{"formula": "C18H12N2O2Pt", "sg": "#14", "case": "H–O exchange defect, charge: 0", "xc": "ML-r2SCAN+rVV10", "ΔE for site exchange of a nearby atom pair [eV]": 1.67}
{"formula": "In0.25Ga0.75N/In0.1875Al0.5Ga0.3125N on Al0.75Ga0.25N(10−10)", "xc": "ML-HSE06 + SOC", "remark": "this method failed a lab check", "valence band offset (first layer relative to the second layer) [eV]": 0.43}
{"formula": "In0.6875Ga0.3125As/CdS on GaSb(001)", "xc": "ML-HSE06 + SOC", "remark": "this method failed a lab check", "conduction band offset (second layer relative to the first layer) [eV]": 0.39}
{"formula": "amorphous Ga0.58Hf0.42O1.71", "xc": "ML-r²SCAN", "remark": "a learned potential made the glass", "ε(0)": 14.5}
{"formula": "Ta2Ca2Sr8TeO19", "sg": "#61", "xc": "ML-r²SCAN", "electron effective mass m* [m₀]": 1.33}
{"formula": "Ru5Pt2Ba5", "sg": "#12", "case": "(20-1) surface", "xc": "ML-r²SCAN", "γ_surf [J/m2]": 0.44}
{"formula": "MgScGaS4", "sg": "Imma", "xc": "ML-HSE06", "estimated electronic band gap [eV]": 1.36}
{"formula": "Co2Cr3Er", "sg": "#191", "xc": "ML-r²SCAN", "bulk modulus [GPa]": 109}